Machine-learning estimates for known or invented materials (not first-principles results):

| crystal | space group | functional | total DOS at the Fermi energy [per eV per atom] |
|---|---|---|---|
| WV₂O | P3̄m1 | ML-r2SCAN | 0.54 |